Machine-learning estimates, not calculations

At the surrogate HSE06 level, Fe on the Al site next to La replacing an Al atom in α-Al2O3 (remark: shallow levels aren't counted) shows a CBM-referenced depth of ε(0/-1) of 3.81 eV.